At the ML-r²SCAN+rVV10 level, Br20C13O7 [P21, No. 4] shows a hole effective mass mh* of 8.4 m0.

At the ML-r2SCAN level, crystalline Nb3Al on a-HfSiO4, with 4.5 interfacial O atoms per nm² (remark: a learned potential made the glass) shows a work of adhesion Wad for rigid separation of 1.69 J m-2.

At the ML-r2SCAN level, SrScRhS4 [P21/m] shows an electron effective mass m* of 0.79 m0.

At the ML-r2SCAN level, the (20-1) surface of PdAlO2 [C2/m] shows a surface energy σ of 1.23 J m-2.

According to ML-PBEsol, MoN2Sc [P4/nmm, No. 129] has an electrical resistivity at 300 K of 26.7 uOhm cm.

At the ML-r2SCAN level, K3O4Ta [Pnma, No. 62] shows an ε(0) of 6.7.

According to an ML model of the study of a defect (r²SCAN+rVV10, against HSE06's band edges), a B interstitial (B(i)) in Al2As4CdSi [I-4, No. 82] (remark: further charges may be stable) has a defect formation energy at mid-gap under the most favorable growth conditions of 3.88 eV.

According to an ML model of a dielectric-dependent hybrid + SOC, β-Al1.25Ga0.75O3/β-Al1.5In0.5O3 on β-Ga2O3(−201) (remark: this method failed a lab check) has a CBM of the second layer relative to the first layer of -0.03 eV.

According to ML-HSE06 + SOC, the ZnxMg1−xSe (x = 0.9375)/AlAs heterojunction, coherently strained to (001)-oriented GaP (remark: this method failed a lab check) has a VBM of the first layer relative to the second layer of -0.51 eV.

At the ML-r²SCAN+rVV10 with HSE06 band edges level, the tetragonal Ba3In2O6 (001)/PbFCl-type NdSF (001) interface (remark: 4f levels left out) shows a VBM of the film relative to the substrate of 0.22 eV.

According to ML-r²SCAN and r²SCAN+rVV10, In2O6TiZn [R3, No. 146] has an ε(0) of 20.3.

According to ML-r2SCAN, Ge4Ti5 [P41212, No. 92] has an estimated energy gap of 0.00 eV.